BiInO3 (space group No. 62)
functional: ML-r²SCAN
estimated least direct gap slope with log volume: -3.23 eV

Li2ZnSnTeS3 (space group No. 1)
functional: ML-r²SCAN
estimated least direct gap slope with log volume: -1.60 eV

Ca2In2Se2S3 (space group P-3m1)
functional: ML-r2SCAN+rVV10
estimated least direct gap slope with log volume: -1.79 eV

Sr2Y2O5 (space group No. 123)
functional: ML-r²SCAN
estimated least direct gap slope with log volume: -1.34 eV

NiTe2O5 (space group No. 15)
functional: ML-r2SCAN+rVV10
estimated least direct gap slope with log volume: 1.09 eV

Li3LaAs2 (space group No. 2)
functional: ML-r²SCAN
estimated least direct gap slope with log volume: 1.67 eV

AuTiF6 (space group No. 2)
functional: ML-r2SCAN+U+rVV10
estimated least direct gap slope with log volume: 0.13 eV

PdTiF6 (space group I4/mmm)
functional: ML-r²SCAN
estimated least direct gap slope with log volume: 1.53 eV

AgPd(CO3)2 (space group P-1)
functional: ML-r²SCAN
estimated least direct gap slope with log volume: 1.20 eV

TlNdTe2 (space group No. 166)
functional: ML-r2SCAN+rVV10
remark: 4f levels left out
estimated least direct gap slope with log volume: 4.17 eV

Bi3TiF13 (space group No. 193)
functional: ML-r²SCAN
estimated least direct gap slope with log volume: 3.55 eV

Ag2LiVS4 (space group Fddd)
functional: ML-r2SCAN+rVV10
estimated least direct gap slope with log volume: 0.23 eV

SrHfSe3 (space group No. 62)
functional: ML-r²SCAN
estimated least direct gap slope with log volume: 2.58 eV

Ga3NbSe2S2 (space group No. 35)
functional: ML-r²SCAN
estimated least direct gap slope with log volume: 1.41 eV

CrPF6 (space group No. 206)
functional: ML-r²SCAN
estimated least direct gap slope with log volume: -1.10 eV

BaLa2ZnO5 (space group No. 140)
functional: ML-r²SCAN
estimated least direct gap slope with log volume: 0.68 eV

MgSc4F8 (space group No. 7)
functional: ML-r2SCAN+U
estimated least direct gap slope with log volume: -0.25 eV

Cs2MnTe2 (space group No. 72)
functional: ML-r2SCAN+rVV10
estimated least direct gap slope with log volume: 1.12 eV

MgBe3CuTe6Ir (space group No. 160)
functional: ML-r2SCAN+rVV10
estimated least direct gap slope with log volume: -0.11 eV

InRhS3 (space group Pnma)
functional: ML-r²SCAN
estimated least direct gap slope with log volume: 0.27 eV

Zn2CuNiSn2O8 (space group No. 74)
functional: ML-r²SCAN
estimated least direct gap slope with log volume: -0.24 eV

CsSr2WO2F9 (space group No. 2)
functional: ML-r2SCAN+rVV10
estimated least direct gap slope with log volume: 0.24 eV

W10H14Ba2Cl4MnN2O4 (space group P-1)
functional: ML-r2SCAN+rVV10
estimated least direct gap slope with log volume: 0.83 eV

CsRbMnF6 (space group No. 216)
functional: ML-r2SCAN+U
estimated least direct gap slope with log volume: -0.15 eV

ScNbPd2Sn2 (space group Pmn21)
functional: ML-r²SCAN
estimated least direct gap slope with log volume: -0.30 eV

Ba2SrCeCo8O14 (space group No. 1)
functional: ML-r2SCAN+U
estimated least direct gap slope with log volume: 1.59 eV

Er2Zr8O19 (space group No. 15)
functional: ML-r²SCAN
remark: 4f levels left out
estimated least direct gap slope with log volume: -0.37 eV

Tl3CrO4F (space group No. 215)
functional: ML-r²SCAN
estimated least direct gap slope with log volume: 4.32 eV

SrCo2V2O8 (space group No. 142)
functional: ML-r2SCAN+U
estimated least direct gap slope with log volume: 2.35 eV

C14H32Gd2O28 (space group No. 44)
functional: ML-r2SCAN+rVV10
estimated least direct gap slope with log volume: -0.04 eV

ScSSe3 (space group No. 148)
functional: ML-r2SCAN+rVV10
estimated least direct gap slope with log volume: 1.42 eV

MoAuF5 (space group No. 2)
functional: ML-r²SCAN
estimated least direct gap slope with log volume: 0.62 eV